Values estimated by a neural network for real and hypothetical materials (not simulated directly)

PdPtAu (space group C2/m)
functional: ML-r2SCAN
plasma energy ħω_p: 5.10 eV

La₃Ga₂FeP (space group P4/mmm)
functional: ML-r2SCAN+rVV10
plasma energy ħω_p: 2.32 eV

Sr3CaLa3YZn8 (space group Imm2)
functional: ML-r2SCAN
plasma energy ħω_p: 3.17 eV

CoSi₃ (space group I4/mmm)
functional: ML-r2SCAN
plasma energy ħω_p: 4.83 eV

Sr₂LaAg₉ (space group P1)
functional: ML-r2SCAN
plasma energy ħω_p: 3.18 eV

Mg2Mn3Zn (space group P63/mmc)
functional: ML-r2SCAN
plasma energy ħω_p: 2.48 eV

HfAu₂ (space group Immm)
functional: ML-r2SCAN+rVV10, from the Fermi surface
average unscreened plasma frequency: 4.70 eV

Cr₂ZnGe (space group P2₁/m)
functional: ML-r2SCAN
plasma energy ħω_p: 2.40 eV

Mn₂WS₆ (space group C2/m)
functional: ML-r2SCAN+rVV10
plasma energy ħω_p: 1.52 eV

La₂NiO (space group Cmcm)
functional: ML-r2SCAN
plasma energy ħω_p: 3.49 eV

ZrRu2O6 (space group P21/c)
functional: ML-r2SCAN
plasma energy ħω_p: 1.10 eV

BaTi₄Al₈ (space group I4/mmm)
functional: ML-r2SCAN
plasma energy ħω_p: 2.45 eV

HfNb₂C₂ (space group C2/c)
functional: ML-r2SCAN
plasma energy ħω_p (r2SCAN): 3.57 eV

La2TiFe2Co5P2 (space group R3m)
functional: ML-r2SCAN
plasma energy ħω_p: 1.83 eV

Cr₄Co₂IrPd₃ (space group P1̄)
functional: ML-r2SCAN
plasma energy ħω_p: 2.55 eV

MgCu4Zn8 (space group I4/mmm)
functional: ML-r2SCAN
plasma energy ħω_p: 6.22 eV